At the ML-r2SCAN meta-GGA level, the (11-21) surface of yttrium zirconium boride YZrB4 (space group P6/mmm, no. 191) shows a surface energy of 2.5 J/m2.

At the ML-GGA-PBEsol level, YSiAl(10-14) surface (space group P6_3/mmc, no. 194) shows a surface energy of 1.1 J/m2.